Estimated by a model fitted to DFT

Formula, Functional, Remark, Work of separation [J/m²]
Pbam Y4C5(110) on P63mc CuI(11-20), ML-predicted r2SCAN+rVV10, this method failed a lab check: work of separation, 1